Q: What does ML-DFT-r2SCAN give for B5O3N3 (space group Ama2)?
A: The ΔH<sub>f</sub> is -1.9 eV atom⁻¹.

Task: estimate the ML-DFT-r2SCAN result for B1 Cu1 Pd2 (space group Pnma, #62).
Answer: ΔH<sub>f</sub> -0.2 eV atom⁻¹

Task: estimate the ML-DFT-r2SCAN result for ScAu2P4 (space group P-31c).
Answer: ΔH<sub>f</sub> -0.4 eV atom⁻¹

Q: What does ML-DFT-r2SCAN give for Pt2 Ru1 (space group I4/mmm, #139)?
A: The ΔH<sub>f</sub> is 0.0 eV atom⁻¹.